Formula, Space group, Case, Method, Remark, Result
(110)-oriented GaMnW2 surface, Imm2, -, ML-RPBE, -, RPBE-calculated adsorption energy E_ads for CH3 0.32 eV
monolayer MoS2 on Cu3Au(111), -, -, ML-r2SCAN+rVV10, -, work per unit area to rigidly separate the interface 0.84 J/m²
(100)-oriented Pt2Zn3Zr surface, P21, -, ML-RPBE, -, E_ads(C) from RPBE 3.15 eV
CdS8Sc6, P-1, -, ML-r2SCAN meta-GGA, -, estimated band gap 0.00 eV
AuCuF6, P21/c, -, ML-r2SCAN+rVV10, without LO-TO splitting, maximum zone-center phonon frequency (no LO-TO splitting) 545 cm^-1
As2BaCuO7, P21/c, -, ML-r2SCAN and HSE06, -, electronic part of the relative permittivity (ε_el) 3.04
β-YF3-type yttrium fluoride (001)/silver(001) interface, -, -, ML-r2SCAN+rVV10, this method failed a lab check, interfacial work of separation 0.55 J/m²
CuRhNi2, P4/mmm, -, ML-r2SCAN meta-GGA, -, plasma frequency ω_p 6.29 eV
Y2O2(GeN2), P-3m1, -, ML-r2SCAN+rVV10, -, estimated band gap 2.98 eV
Cs2AgSbCl6, Fm-3m, -, ML-r2SCAN and r2SCAN+rVV10, -, static ε_r 11.4
hematophanite (ClFe3O8Pb4), -, "(111) face, from the bulk band edges", ML-r2SCAN+U, -, IP 5.27 eV
C2Hg4Ti3, Pm, -, ML-r2SCAN meta-GGA, -, formation energy -0.49 eV/atom